Approximate values from a learned model for real and hypothetical materials (not first-principles results)

| crystal | symmetry | system | functional | remark | result |
|---|---|---|---|---|---|
| barium fluoride | Pca2_1, No. 29 | thulium substitutional on barium | ML-r2SCAN with HSE06 band edges | further charges may be stable; 4f levels left out | transition level ε(+/0) measured from the VBM 7.97 eV |
| PdTh2Pm | Cmcm, No. 63 | neutral palladium vacancy, Pd-rich | ML-DFT-r2SCAN | - | defect formation enthalpy ΔHf 2.34 eV |
| KHC5O4S2 | R32, No. 155 | - | ML-DFT-r2SCAN | - | electron effective mass m* 5.3 m_e |
| Ga3CuHf2 | P3m1, No. 156 | - | ML-DFT-r2SCAN | - | plasma energy ħω_p 2.72 eV |
| glassy Co92Y8 | - | - | ML-DFT-r2SCAN | a learned potential made the glass | dens. 8.26 g cm⁻³ |
| TiRh3 on AlGaAs2(110) | - | - | ML-r2SCAN with HSE06 band edges | this method failed a lab check | Schottky barrier to the conduction band 0.84 eV |
| Ag5Mg4 | P6_3/mcm, No. 193 | vacancy-mediated silver self-diffusion, path: the easiest | ML-r2SCAN on a learned potential's paths | - | diffusion barrier 0.64 eV |
| TiC on a ZnO (10-10) substrate | - | - | ML-r2SCAN with HSE06 band edges | this method failed a lab check | Schottky barrier to the conduction band -0.21 eV |
| TiS3 (001) [P2_1/m] covered by CuInO2 (01-12) [R-3m] | - | - | ML-r2SCAN+rVV10 | this method failed a lab check | work of separation per unit area 0.52 J/m^2 |
| YZr3Sc2Zn10 | I4/mmm | (101) surface | ML-DFT-r2SCAN | - | surface energy γ 1.61 J/m^2 |
| Ir5CoSc2B2 | P4/mbm, No. 127 | - | ML-DFT-r2SCAN | - | plasma energy ħω_p 2.73 eV |
| Ag (001)–MoO3 (100) interface | - | - | ML-r2SCAN+rVV10 with HSE06 band edges | - | Schottky barrier to the conduction band 0.41 eV |
| ordered TiSn0.25Si1.75 | I2_12_12_1, No. 24 | vacancy-mediated silicon self-diffusion, path: the easiest | ML-r2SCAN on a learned potential's paths | - | diffusion barrier 0.45 eV |
| (GeO2)0.8(TeO2)0.2 glass | - | - | ML-r2SCAN with HSE06's shift | a learned potential made the glass; this method failed a lab check | predicted Tauc-plot optical bandgap 4.40 eV |
| In0.5Ga0.5As0.9375Sb0.0625–In0.3125Al0.6875As0.8125Sb0.1875 heterointerface, (001) orientation, at the in-plane lattice constant of AlAs0.625Sb0.375 | - | - | ML-HSE06 + SOC | this method failed a lab check | valence band offset (first layer relative to the second layer) 0.19 eV |
| Y5Si3 on a GaAs (110) substrate | - | - | ML-DFT-r2SCAN | - | interface energy -1.02 J/m^2 |